Machine-learning estimates, not calculations

{"compound": "silicon", "system": "defect pair of manganese on a lattice site and the oxygen interstitial", "method": "ML-estimated DFT-HSE06", "binding energy of the complex for Mn_{Si}• + Oᵢ× ⇌ (Mn_{Si}-Oᵢ)• (energy released on pairing) [eV]": 0.49}
{"compound": "zinc telluride", "system": "vacancy-mediated oxygen diffusion on the tellurium sublattice, q=+2", "method": "ML-predicted DFT-HSE06", "migration barrier [eV]": 1.43}
{"compound": "gallium nitride", "system": "defect pair of a carbon-for-nitrogen substitution and a potassium-for-gallium substitution", "method": "estimated DFT-HSE06", "binding energy of the complex for neutral defects (energy released on pairing) [eV]": 1.27}
{"compound": "monoclinic ZrO2", "space_group": "P21/c", "system": "C on O's site next to S on O's site", "method": "ML-estimated DFT-HSE06", "binding energy of the complex for neutral defects (energy released on pairing) [eV]": 1.53}
{"compound": "3C-silicon carbide", "system": "interstitial nitrogen diffusion, q=+3", "method": "ML-predicted DFT-HSE06", "migration barrier [eV]": 2.59}
{"compound": "InGaZnO4", "space_group": "P2/m", "system": "Nb on Zn's site next to interstitial F, an ordered alloy", "method": "ML-estimated DFT-HSE06", "binding energy of the complex for neutral defects (energy released on pairing) [eV]": 2.81}
{"compound": "monoclinic hafnium oxide", "space_group": "P2₁/c", "system": "defect pair of a tungsten-for-hafnium substitution and a tungsten-for-hafnium substitution", "method": "ML-DFT-HSE06", "binding energy of the complex for Fermi level at the host's own trapped hole's level (energy released on pairing) [eV]": -0.59}
{"compound": "quartz (silica)", "space_group": "P3₂21", "system": "defect pair of the carbon interstitial and the lithium interstitial", "method": "surrogate DFT-HSE06", "binding energy of the complex for Cᵢ× + Liᵢ• ⇌ (Cᵢ-Liᵢ)• (energy released on pairing) [eV]": 0.49}
{"compound": "ordered Hf₀.₅Zr₀.₅O₂", "space_group": "Pc", "system": "defect pair of an arsenic-for-hafnium substitution and a strontium-for-hafnium substitution, compositionally ordered alloy", "method": "ML-DFT-HSE06", "binding energy of the complex for As_{Hf}′ + Sr_{Hf}′′ ⇌ (As_{Hf}-Sr_{Hf})′′′ (energy released on pairing) [eV]": 0.06}
{"compound": "bixbyite indium oxide", "space_group": "Ia3̄", "system": "defect pair of a beryllium-for-indium substitution and a silicon-for-oxygen substitution", "method": "estimated DFT-HSE06", "binding energy of the complex for neutral defects (energy released on pairing) [eV]": 3.16}
{"compound": "zinc-blende boron nitride", "system": "interstitial potassium diffusion, q=+1", "method": "ML-estimated DFT-HSE06", "migration barrier [eV]": 1.71}
{"compound": "LaAlO3", "space_group": "R-3c", "system": "Fe migration by the interstitial mechanism, rhombohedral, charge +2", "method": "ML-estimated DFT-r2SCAN", "migration barrier [eV]": 2.07}